Estimates, from a fitted model

# ML-estimated melting point [K]; ML-estimated bulk modulus [GPa]; ML-estimated shear modulus [GPa]; ML-estimated Debye temperature [K]
SbBr3O: 425 12.0 7.3 135
Mg2Ag: 865 51 23 294
Y2Sn: 2171 63 40 280
I2O7 (C2/c): 483 28.5 23 271
BaMg(SiO3)2 (C2/c): 1657 83 50 483
KTlO2 (R-3m): 1381 84 36 287
BiO3: 1095 89 53 313
Ge8H: 668 51 34 294
Nd2SeO6: 1826 125 51 387
Al3AgS5: 1374 49.3 22 310
Sr(FeSi)2: 1518 80 57 384
Se11Ga10: 1239 32.2 19 207
K3LaCl6: 939 17.4 8 195
BaMg: 909 15.9 10 172
Cl2Ge (Ibam): 409 17.5 8 178
LaSbSe: 1824 69 35 246
Rb3GdBr6: 977 14.7 6.6 132
PbSCl: 837 36.7 16 167
H9C3ClV: 430 12.9 7.7 311
As0.6RuPb0.4: 1373 141 64 262
Al2Sb: 885 58 23 263
NiSn5: 668 68 28 224
KHgCl3: 574 20.9 8 156
SeCl2: 349 9.8 5.5 137
Dy2GeS5 (Pbam): 1549 74 36 301
La4SnCo4: 1112 51 20 198
CuSnP2S6: 859 28.2 15 228
HgBrF: 599 40.9 12 136
HoRh4Au: 1868 191 69 285
NbP6: 1217 73 52 423
HoMn: 1368 57 31 231
Ti2CdO5: 1700 160 61 495